Estimated by a model fitted to DFT

- MgCu2(111)/PtCoO2(01-12): ML-predicted r2SCAN+rVV10 separation work 2.64 J m-2
- BaSe(100)/Li2Te(110): ML-predicted r2SCAN+rVV10 separation work 0.39 J m-2
- Y2Si2O7(110)/ThOTe(001): ML-predicted r2SCAN+rVV10 separation work 0.36 J m-2
- TbZn(110)/Hf3Ge2(100): ML-predicted r2SCAN+rVV10 separation work 2.69 J m-2
- Pnnm PtGe2(010) on R-3 Ba2BiSbO6(01-12): ML-predicted r2SCAN+rVV10 (remark: this method failed a lab check: work of separation) separation work 1.06 J m-2
- V8N(100)/SrGa4(112): ML-predicted r2SCAN+rVV10 separation work 3.24 J m-2
- TaN(10-10) (P-6m2)/Mo2N(101): ML-predicted r2SCAN+rVV10 separation work 3.21 J m-2
- Nb6C5(021)/Zr(10-10): ML-predicted r2SCAN+rVV10 separation work 4.46 J m-2
- V-terminated V3Si(001) (A15 type)–K(110) interface: ML-predicted r2SCAN+rVV10 (remark: this method has passed no lab check, and failed one on pairs that react) ideal work of separation (W_sep) 0.91 J m-2
- cubic TaN(100)/Ta2Se3(10-1): ML-predicted r2SCAN+rVV10 separation work 1.33 J m-2
- TiC(100)/hexagonal GaN(10-10): ML-predicted r2SCAN+rVV10 (remark: this method failed a lab check: work of separation) separation work 1.65 J m-2
- RbYS2(0001)/CrN(100): ML-predicted r2SCAN+rVV10 separation work 0.33 J m-2
- YH2(111)/BaF2(111): ML-predicted r2SCAN+rVV10 (remark: this method failed a lab check: work of separation) separation work 0.52 J m-2
- C2/c LuNbO4(010) on P63/mmc YCuO2(10-10): ML-predicted r2SCAN+rVV10 separation work 1.29 J m-2
- Ti3Ge(101)/PtSn2(110): ML-predicted r2SCAN+rVV10 separation work 2.4 J m-2
- Cu3Al(100)/YAg(100): ML-predicted r2SCAN+rVV10 separation work 2.84 J m-2
- BaNiF6(11-20)/ZnSb2O6(100): ML-predicted r2SCAN+rVV10 separation work 0.39 J m-2
- NbIr3(111)/MgAu(110): ML-predicted r2SCAN+rVV10 separation work 3.31 J m-2
- RbNdO2(0001)/Sc2S3(001): ML-predicted r2SCAN+rVV10 separation work 0.42 J m-2
- Ni(111)/Ta2C(01-11): ML-predicted r2SCAN+rVV10 separation work 4.23 J m-2
- Ti2InN(0001)/La2O2Se(0001): ML-predicted r2SCAN+rVV10 (remark: this method failed a lab check: work of separation) separation work 1.93 J m-2
- VC(001) (rock salt type)–Ta(110) interface: ML-predicted r2SCAN+rVV10 (remark: this method has passed no lab check, and failed one on pairs that react) ideal work of separation (W_sep) 4.62 J m-2
- Re(0001)/BeS(110): ML-predicted r2SCAN+rVV10 (remark: this method failed a lab check: work of separation) separation work 1.61 J m-2
- MgB2(10-11)/Ni(100): ML-predicted r2SCAN+rVV10 separation work 3.81 J m-2
- TiAl3(112)/KBrO3(11-20): ML-predicted r2SCAN+rVV10 (remark: this method failed a lab check: work of separation) separation work 5.22 J m-2
- CuTe(001)/Ti(10-10): ML-predicted r2SCAN+rVV10 separation work 2.29 J m-2
- MgAl2O4(110)/SnO2(110): ML-predicted r2SCAN+rVV10 separation work 1.26 J m-2
- Mo(111)/Pd3P2S8(0001): ML-predicted r2SCAN+rVV10 (remark: this method failed a lab check: work of separation) separation work 2.27 J m-2
- Ti5Si3(0001)/BaMg2Bi2(0001): ML-predicted r2SCAN+rVV10 (remark: this method failed a lab check: work of separation) separation work 1.67 J m-2
- Pm-3m TaIr3(110) on P-43m Cu3TaS4(110): ML-predicted r2SCAN+rVV10 (remark: this method failed a lab check: work of separation) separation work 2.35 J m-2
- P63/mmc Co(10-11) on C2/m MgV2O6(001): ML-predicted r2SCAN+rVV10 (remark: this method failed a lab check: work of separation) separation work 1.53 J m-2
- Si2N2O(100)/Li2CN2(101): ML-predicted r2SCAN+rVV10 separation work 2.34 J m-2